# Neural-network predictions (not calculations)

ML-r2SCAN+rVV10 run on P63mc PbI2(0001) [4H polytype] on Fm-3m Pd(110) (remark: this method failed a lab check) finished: work of separation = 1.4 J/m²
ML-r2SCAN+rVV10 run on Li (110)/BaZrN2 (001) interface (remark: this method failed a lab check) finished: work of separation = 0.8 J/m²
ML-r2SCAN+rVV10 run on Ni3B (011)/B6As (10-11) interface (remark: this method failed a lab check) finished: work of separation = 3.7 J/m²
ML-r2SCAN+rVV10 run on hexagonal GaN (11-20)/PbS (111) interface (remark: this method failed a lab check) finished: work of separation = 0.6 J/m²
ML-r2SCAN+rVV10 run on P63/mmc Zr(0001) on P-3m1 CaZn2As2(0001) (remark: this method failed a lab check) finished: work of separation = 2.4 J/m²
ML-r2SCAN+rVV10 run on Pt6Si5 (001)/Bi2Te3 (0001) interface (remark: this method failed a lab check) finished: work of separation = 0.9 J/m²
ML-r2SCAN+rVV10 run on HfRu (110)/Lu2O3 (110) interface (remark: this method failed a lab check) finished: work of separation = 1.8 J/m²
ML-r2SCAN+rVV10 run on MnF2 (101)/SiC (110) (F-43m) interface (remark: this method failed a lab check) finished: work of separation = 2.3 J/m²
ML-r2SCAN+rVV10 run on SrF2 (111)/ScPt3 (100) interface, lattice match 2 (remark: this method failed a lab check) finished: work of separation = 1.1 J/m²
ML-r2SCAN+rVV10 run on cubic GaN (110)/SrO2 (001) interface (remark: this method failed a lab check) finished: work of separation = 0.8 J/m²
ML-r2SCAN+rVV10 run on TiTe2 (0001)/rhombohedral Al2O3 (0001) interface (remark: this method failed a lab check) finished: work of separation = 0.4 J/m²
ML-r2SCAN+rVV10 run on P63/mmc NiSb(10-10) on Cmce LaOS(111) (remark: this method failed a lab check) finished: work of separation = 0.6 J/m²
ML-r2SCAN+rVV10 run on Rh (100)/Al5C3N (0001) interface (remark: this method failed a lab check) finished: work of separation = 2.3 J/m²
ML-r2SCAN+rVV10 run on Te2O5 (001)/Bi2GeO5 (100) interface (remark: this method failed a lab check) finished: work of separation = 1.3 J/m²
ML-r2SCAN+rVV10 run on CdF2 (111)/HfMo2 (111) interface, lattice match 3 (remark: this method failed a lab check) finished: work of separation = 2.9 J/m²
ML-r2SCAN+rVV10 run on P6422 TaSi2(10-11) on P4/ncc Sr3SiO5(101) (remark: this method failed a lab check) finished: work of separation = 1.6 J/m²
ML-r2SCAN+rVV10 run on I-42m Cu2ZnSiTe4(001) on Cc Cu2GeSe3(010) (remark: this method failed a lab check) finished: work of separation = 0.5 J/m²
ML-r2SCAN+rVV10 run on ZnGa2O4 (110)/Ru (0001) interface (remark: this method failed a lab check) finished: work of separation = 2.2 J/m²
ML-r2SCAN+rVV10 run on CaNb2O4 (100)/BaSnO3 (110) interface, lattice match 4 (remark: this method failed a lab check) finished: work of separation = 1.8 J/m²
ML-r2SCAN+rVV10 run on Fm-3m Ag(111) on P-3m1 PtS2(0001), fit 2 (remark: this method failed a lab check) finished: work of separation = 1.0 J/m²
ML-r2SCAN+rVV10 run on TiN (100)/Al (111) interface (remark: this method failed a lab check) finished: work of separation = 1.3 J/m²
ML-r2SCAN+rVV10 run on P6422 TaSi2(0001) on P42/mnm TaO2(100) (remark: this method failed a lab check) finished: work of separation = 2.0 J/m²
ML-r2SCAN+rVV10 run on TiC (100)/Sc2Se3 (001) interface (remark: this method failed a lab check) finished: work of separation = 0.7 J/m²
ML-r2SCAN+rVV10 run on TaB2 (0001)/YOF (0001) interface (remark: this method failed a lab check) finished: work of separation = 0.6 J/m²